Machine-learning estimates, not calculations

zinc-blende BAs, Ba–vacancy pair moving on the B sublattice, q = -4
functional: surrogate r2SCAN meta-GGA
migration barrier: 3.74 eV